All results below come from a machine-learned surrogate that estimates what the named method would give; none is a calculation or measurement. Some random noise has been added.

In ML-r2SCAN, the segregation energy associated with the Mg-on-Ge substitution at the NiGe (MnP type)/Ge(111) interface (remark: an idealized interface) is about -1.7 eV.
Based on ML-r2SCAN, the segregation energy (energy change on moving the dopant from inside the semiconductor to its most stable interface site) for a single Ta interstitial located at the Si(110)/Mo2C boundary (remark: an idealized interface) is estimated at about -2.6 eV.
In the case of the V3Pd (relaxed from COD 1523039)/SiGe(110) interface with a substitutional C atom (remark: an idealized interface), the segregation energy (final minus initial energy as the dopant leaves the semiconductor interior for the best interface site) from ML-r2SCAN is about -0.8 eV.
Going by ML-r2SCAN, the interfacial segregation energy (energy at the preferred interface site, taking the semiconductor interior as zero) for the Al-on-Si substitution at the junction of Nb and Si(110) (remark: an idealized interface) should be -1.6 eV.
Within the ML-r2SCAN approximation, the segregation energy (energy change on moving the dopant from inside the semiconductor to its most stable interface site) for an extra Cr atom between lattice sites at the interface of Si(111) with an overlayer of ZrIr3 (remark: an idealized interface) takes the value about -1.55 eV.
The entry for C at an interstitial site at the Si(001) face beneath a layer of WSi2 (MoSi2 type) (remark: an idealized interface) records the ML-r2SCAN segregation energy per dopant atom as about -2.16 eV.
Based on ML-r2SCAN, the bulk-to-interface segregation energy for the Sn-on-Si substitution at an interface site in the PdTe (relaxed from COD 1538227)/Si(111) stack (remark: an idealized interface) is estimated at -1.1 eV.
Checked the ML-r2SCAN solute segregation energy (energy with the dopant at its preferred interface site less that with it in the semiconductor) for the Hf_i defect at the plane of contact between Pd5B2 (relaxed from COD 1525620) and Si(001) (remark: an idealized interface) and got about -3.5 eV.
Applied to interstitial vanadium at the boundary between SiGe(110) and a film of CoSi (FeSi type) (remark: an idealized interface), ML-r2SCAN gives the segregation energy (final minus initial energy as the dopant leaves the semiconductor interior for the best interface site) as -2.6 eV.
The ML-r2SCAN data give the interface segregation energy (lowest-energy interface site minus semiconductor bulk site) for substitutional Bi at the junction of amorphous Al2Hf2O7 and Si(001) (remark: an idealized interface; a learned potential made the glass) as -0.60 eV.
We consider an interstitial S atom at the amorphous Ba0.8La0.2O1.1/Si(001) interface (remark: an idealized interface; a learned potential made the glass), for which the ML-r2SCAN segregation energy (negative when the best interface site is more stable than a site inside the semiconductor) is -1.8 eV.
In the case of Al occupying one Si site at the boundary between Si(110) and a film of Ag (remark: an idealized interface), the segregation energy (negative when the best interface site is more stable than a site inside the semiconductor) from ML-r2SCAN is about -1.0 eV.
The interface segregation energy for P on a host lattice site at the plane of contact between TiAl and SiGe(110) (remark: an idealized interface), according to ML-r2SCAN, is -1.4 eV.
For the Te-on-Si substitution at the SiGe(001) face beneath a layer of CaSi (CrB type) (remark: an idealized interface), the segregation energy (best interface site versus semiconductor bulk, negative values favour pile-up) at the ML-r2SCAN level of theory is -3.22 eV.
Within the ML-r2SCAN approximation, the interface segregation energy for Te on the Si sublattice at the junction of PtSi and SiGe(110) (remark: an idealized interface) takes the value about -1.95 eV.
For one C atom in place of a host Si atom at the plane of contact between Cd and SiGe(110) (remark: an idealized interface), the segregation energy per dopant atom at the ML-r2SCAN level of theory is -0.7 eV.
Based on ML-r2SCAN, the segregation energy for HfGe2 (C49) on Si(001) with Mo at an interstitial site at the interface (remark: an idealized interface) is estimated at about -1.9 eV.
What does ML-r2SCAN give for the segregation energy per dopant atom of a single Zr interstitial at the Ge(111) face beneath a layer of Zr2Rh (remark: an idealized interface)? about -3.5 eV.
